Machine-learning estimates, not calculations

{"formula": "cubic Li2S(111) on tetragonal Ba2OTe(001)", "xc": "surrogate r2SCAN+rVV10", "ideal work of separation [J m-2]": 0.33}
{"formula": "I4/mcm Mo5Ge3(101) on P42/mnm SnO2(101)", "xc": "surrogate r2SCAN+rVV10", "remark": "this method failed a lab check: work of separation", "ideal work of separation [J m-2]": 2.85}
{"formula": "trigonal La2O3(0001) on cubic RuGe(100)", "xc": "surrogate r2SCAN+rVV10", "ideal work of separation [J m-2]": 1.45}
{"formula": "hexagonal close-packed Lu(0001) on hexagonal AlB2(10-12)", "xc": "surrogate r2SCAN+rVV10", "ideal work of separation [J m-2]": 3.98}
{"formula": "cubic PbTe(110) on trigonal SnSe2(0001)", "xc": "surrogate r2SCAN+rVV10", "ideal work of separation [J m-2]": 0.36}
{"formula": "hexagonal ZrB2(0001) on L12 NbRh3(110)", "xc": "surrogate r2SCAN+rVV10", "ideal work of separation [J m-2]": 5.63}
{"formula": "rhombohedral PdCoO2(01-12) on cubic Mo3Si(110)", "xc": "surrogate r2SCAN+rVV10", "ideal work of separation [J m-2]": 3.19}
{"formula": "monoclinic MoO2(010) on hexagonal AuSn(0001)", "xc": "surrogate r2SCAN+rVV10", "ideal work of separation [J m-2]": 0.75}
{"formula": "rhombohedral RbDyO2(0001) on hexagonal AlN(0001)A", "xc": "surrogate r2SCAN+rVV10", "ideal work of separation [J m-2]": 0.66}
{"formula": "β-Co(111) on cubic BP(110)", "xc": "surrogate r2SCAN+rVV10", "remark": "this method failed a lab check: work of separation", "ideal work of separation [J m-2]": 3.05}
{"formula": "sodalite-type Ca4Al6O13(100) on rhombohedral GeTe(11-20)", "xc": "surrogate r2SCAN+rVV10", "ideal work of separation [J m-2]": 0.52}
{"formula": "orthorhombic ZrGe2(010) on tetragonal Sr3Ti2O7(001)", "xc": "surrogate r2SCAN+rVV10", "remark": "this method failed a lab check: work of separation", "ideal work of separation [J m-2]": 2.37}
{"formula": "Mo(110) on PdCoO2(01−12) (delafossite structure)", "xc": "surrogate r2SCAN+rVV10", "remark": "this method has passed no lab check, and failed one on pairs that react", "ideal work of separation [J m-2]": 3.61}
{"formula": "cubic HoTl(110) on orthorhombic Ti6Ge5(110)", "xc": "surrogate r2SCAN+rVV10", "ideal work of separation [J m-2]": 2.38}
{"formula": "hexagonal FeSn(0001) on orthorhombic BaPd(010)", "xc": "surrogate r2SCAN+rVV10", "ideal work of separation [J m-2]": 1.64}
{"formula": "Fm-3m Pb(100) on I4/mcm Ni2B(211)", "xc": "surrogate r2SCAN+rVV10", "ideal work of separation [J m-2]": 2.2}
{"formula": "Fm-3m PtIn2(111) on Pm-3m Ti3AlN(111)", "xc": "surrogate r2SCAN+rVV10", "ideal work of separation [J m-2]": 2.29}
{"formula": "TiSi2(010) (Cmcm) on antifluorite Ir2P(100)", "xc": "surrogate r2SCAN+rVV10", "ideal work of separation [J m-2]": 5.52}
{"formula": "hexagonal MoP(0001) on orthorhombic KCuO2(110)", "xc": "surrogate r2SCAN+rVV10", "remark": "this method failed a lab check: work of separation", "ideal work of separation [J m-2]": 3.63}
{"formula": "cubic LaN(100) on cubic CuI(100)", "xc": "surrogate r2SCAN+rVV10", "ideal work of separation [J m-2]": 1}
{"formula": "F-43m BeSe(111)A on P63/mmc K3Bi(10-10)", "xc": "surrogate r2SCAN+rVV10", "ideal work of separation [J m-2]": 0.6}
{"formula": "FeSi-type PdGa(100) on orthorhombic PdGe(101)", "xc": "surrogate r2SCAN+rVV10", "ideal work of separation [J m-2]": 2.14}
{"formula": "tetragonal Nb5Te4(110) on trigonal HfSe2(0001)", "xc": "surrogate r2SCAN+rVV10", "remark": "this method failed a lab check: work of separation", "ideal work of separation [J m-2]": 0.34}
{"formula": "NaCl-type LaBi(100) on orthorhombic Si2CN4(100)", "xc": "surrogate r2SCAN+rVV10", "remark": "this method failed a lab check: work of separation", "ideal work of separation [J m-2]": 1.02}
{"formula": "Re(0001) coating on KMgF3(110)", "xc": "surrogate r2SCAN+rVV10", "remark": "this method failed a lab check: a work of adhesion's change between two substrates", "ideal work of separation [J m-2]": 0.58}
{"formula": "tetragonal Hf3Ge2(100) on body-centered cubic Mo(110)", "xc": "surrogate r2SCAN+rVV10", "ideal work of separation [J m-2]": 3.99}
{"formula": "Cmcm Hf3AlN(010) on P63/mmc BN(0001)", "xc": "surrogate r2SCAN+rVV10", "remark": "this method failed a lab check: work of separation", "ideal work of separation [J m-2]": 0.39}
{"formula": "Li(110) on NaF(110) (rock salt structure)", "xc": "surrogate r2SCAN+rVV10", "remark": "this method failed a lab check: a work of adhesion's change between two substrates", "ideal work of separation [J m-2]": 0.81}
{"formula": "orthorhombic Cu2GeTe3(010) on cubic Fe(100)", "xc": "surrogate r2SCAN+rVV10", "ideal work of separation [J m-2]": 1.92}
{"formula": "I41/amd Zr9S2(001) on I4/mmm Ba2ZrS4(001)", "xc": "surrogate r2SCAN+rVV10", "remark": "this method failed a lab check: work of separation", "ideal work of separation [J m-2]": 1.53}
{"formula": "orthorhombic CaAg(001) on body-centered cubic Li(110)", "xc": "surrogate r2SCAN+rVV10", "ideal work of separation [J m-2]": 1.23}
{"formula": "Cu3Au(111) coating on MgGa2O4(001)", "xc": "surrogate r2SCAN+rVV10", "remark": "this method failed a lab check: a work of adhesion's change between two substrates", "ideal work of separation [J m-2]": 0.82}